At the ML-r²SCAN with HSE06 band edges level, a Ni_Ga center in ordered In0.25Ga0.75P (P-43m, No. 215) (growth conditions giving the lowest defect formation energy) (remark: further charges may be stable) shows a defect formation enthalpy with the Fermi energy at midgap of 1.27 eV.